Values estimated by a neural network for known or invented materials (not calculations):

Q: What does ML-r2SCAN, quasi-harmonic to first order give for Al3CoY in Pnma, orthorhombic?
A: The average linear CTE at 300 K (r2SCAN) is 10.0 10⁻⁶/K.